Machine-learning estimates

Task: estimate the ML-r2SCAN meta-GGA result for Th3AuN [Cc].
Answer: maximum plasma frequency 2.68 eV

Q: What does ML-r2SCAN meta-GGA give for CoNiOsPt [I-4m2]?
A: The current spin polarization is 0 %.